Estimates, from a fitted model

# ML-estimated enthalpy of formation [eV/atom]; ML-estimated thermal conductivity [W/(cm K)]; ML-estimated elastic modulus E [GPa]; ML-estimated characteristic Debye temperature [K]; ML-estimated volume per atom [Å³]
Zr2Zn17 [R-3m] = -0.25, 0.277, 155, 375, 15.3
NBr = 0.23, 0.0203, 11.1, 117, 28
Au4Ba2F19Rb3 = -2.3, 0.0081, 23.2, 162, 18.3
Mn2.6Zn0.4O4 = -2.0, 0.0427, 151, 493, 10.7
Sm3Al5O12 = -3.6, 0.083, 262, 638, 11.1
K3Be2F7 = -3.4, 0.0204, 37.8, 339, 14.3
SnMg7As4I6 = -0.9, 0.0111, 42.5, 208, 29
NaH2ClO [Cmcm] = -1.5, 0.0188, 29.9, 328, 13.6
Na13Ge5 = -0.16, 0.057, 26.8, 256, 27
F2Rh = -1.6, 0.152, 79, 310, 12.5
Mo0.47Pt2.53 = -0.15, 0.181, 242, 269, 15.0
Au2Se3 (auric selenide) = 0.00, 0.0128, 35.7, 149, 24
NF3 (trifluoramine) = -0.56, 0.0202, 7.2, 139, 15.7
LuBr3 (lutetium tribromide) = -2.1, 0.0148, 24.0, 136, 33
Al5As3 = -0.32, 0.166, 93, 364, 19.8
Li2BeZnTe3 = -0.75, 0.0206, 47.8, 225, 24
Fe2CCl2 = -0.53, 0.0402, 45.3, 245, 16.7
Rb3Ag(SeO4)2 = -1.3, 0.0088, 29.9, 213, 17.6
CdRh2 = -0.01, 0.268, 154, 278, 15.6
Ni4P2O9 = -1.9, 0.057, 170, 575, 10.4
Ge0.1Ni0.93S0.9 = -0.48, 0.082, 128, 382, 14.6
CoHS2 = -0.41, 0.060, 90, 379, 14.1
GdCoSi0.5936O2.3744 = -2.7, 0.0301, 186, 410, 12.2
RuBr2O = -0.68, 0.0314, 46.3, 189, 21
ZrCd2 = -0.22, 0.207, 110, 245, 21
PdN = 0.27, 0.51, 152, 348, 11.5
YNO = -2.5, 0.065, 185, 475, 12.9
CsAgF2 = -2.0, 0.0069, 25.6, 160, 22
BiRe2 = 0.31, 0.105, 161, 218, 18.7
Mg5Li3Co2F17 = -3.4, 0.0340, 113, 567, 10.7
KCdI3 = -1.1, 0.00404, 19.3, 122, 38
LiNi2Ge2 = -0.35, 0.369, 107, 338, 13.8